Estimates, from a fitted model

For each compound: ML-estimated coefficient of thermal conductivity [W m⁻¹ K⁻¹]; ML-estimated average volume per atom [Å³ per atom]
Be0.75Mg0.25O: 37 7.70
Bi2OTe2 (R-3m): 0.8 27.8
Ba3Mg2P4: 1.4 27.4
BiAgSeCl2 (Cmcm): 0.41 25.0
calcium trisulfide (CaS3) (P-421m, #113): 2.2 21.1
Cr0.7Co0.3OF: 4.1 10.75
TiNiAu: 15 14.59
SmB3(NO3)4: 2.3 12.76
Na2Pt12As7: 9 16.96
Nb7Ag7Pd3S24: 1.0 19.32
ZrAlSn: 18 20.5
LiY0.55Lu0.45F4 (I41/a, #88): 4.3 11.83
Ta2NiTe6: 2.4 26.0
AgCl0.02Br0.98: 0.8 24.2
CoCeO2 (R-3m, #166): 3.9 13.30
Ba0.7La0.001F2.3: 1.4 15.22